Estimates from a network trained on simulations for materials that may not exist

With ML-r²SCANh, we obtain for the barium titanium tin oxide Ba3TiSn2O9 (I4/m) a static permittivity of 30.0. Calculations on NaMoRe2O6 (Ccc2) with ML-r2SCAN meta-GGA yield a static permittivity of 15.8. With ML-r²SCAN, with HSE06's ε∞, we obtain for KAc2TaO6 (C2/m) a static permittivity of 16.2. Calculations on the lanthanum erbium oxide La3ErO6 (R-3) with ML-r2SCAN meta-GGA yield a static permittivity of 15.9. Calculations on Ba3CaTa2SiO11 (P-3m1) with ML-r2SCAN meta-GGA yield a static permittivity of 27.2. With ML-r2SCAN meta-GGA, we obtain for SrPoO3 (Pna21) a static permittivity of 16.9. With ML-r2SCAN meta-GGA, we obtain for YScO2S (P21/m) a static permittivity of 14.8. Calculations on LaSF (P6_3/mmc) with ML-r2SCAN meta-GGA yield a static permittivity of 18.5.